AgCd2AlTe4 in No. 82 by ML-r²SCAN => electronic permittivity by r2SCAN 7.6
Ba2TiSnO6 in No. 225, neutral Ti vacancy, Ti-rich chemical potentials by ML-r²SCAN => formation energy 15.7 eV